Estimated by a model fitted to DFT

| Crystal | Case | Theory | Result |
|---|---|---|---|
| wurtzite GaN | I at a site normally held by N with the La_Ga substitutional defect as its nearest neighbour | surrogate HSE06 | energy lowering upon pairing, I_N(0) + La_Ga(0) → I_N–La_Ga(0) 0.34 eV |
| monoclinic ZrO2 | substitutional Ta on the Zr site directly beside the Na-on-Zr substitution | ML-predicted HSE06 | binding energy for Na_Zr(-1) + Ta_Zr(+1) → Na_Zr–Ta_Zr(0) 0.33 eV |